Machine-learning estimates, not calculations

At the estimated r2SCAN+rVV10 level, Pmc21 AlInN2(110) [wurtzite (10-10)] on R-3 MgPSe3(0001) shows a work of separation W_sep of 0.51 J/m².
At the estimated r2SCAN+rVV10 level, a film of Co2AlSi2(0001) on CdP2(010) (remark: this method failed a lab check: work of separation) shows a work of separation W_sep of 0.83 J/m².
At the estimated r2SCAN+rVV10 level, TiN(001) on SrSnO3(001) (orthorhombic perovskite structure) (remark: this method failed a lab check: a work of adhesion's change between two substrates) shows a work of separation W_sep of 2.12 J/m².
According to estimated r2SCAN+rVV10, a film of NiAl(110) on hexagonal YSi2(11-20) has a work of separation W_sep of 2.11 J/m².
According to estimated r2SCAN+rVV10, Cmcm ScSi(010) on Pm-3m HoTl(111) has a work of separation W_sep of 1.88 J/m².
At the estimated r2SCAN+rVV10 level, I4/mmm In(110) on P212121 Ag2SiO3(001) (remark: this method failed a lab check: work of separation) shows a work of separation W_sep of 1.67 J/m².
At the estimated r2SCAN+rVV10 level, a film of MnPt(101) on Pt(111) shows a work of separation W_sep of 4.37 J/m².
According to estimated r2SCAN+rVV10, a film of Ti5Te4(100) on MoN(11-20) has a work of separation W_sep of 1.96 J/m².
At the estimated r2SCAN+rVV10 level, a film of SnSe(010) [Cmcm] on InOF(101) shows a work of separation W_sep of 0.52 J/m².
At the estimated r2SCAN+rVV10 level, a film of ZrSi2(010) on Cu2ZnSnS4(001) (remark: this method failed a lab check: work of separation) shows a work of separation W_sep of 2.53 J/m².
At the estimated r2SCAN+rVV10 level, Fm-3m Rh(111) on Pm-3m NbRh3(100) shows a work of separation W_sep of 5.48 J/m².
According to estimated r2SCAN+rVV10, Pm-3m FeRh(111) on P63/mcm Y5Si3(0001) has a work of separation W_sep of 3.08 J/m².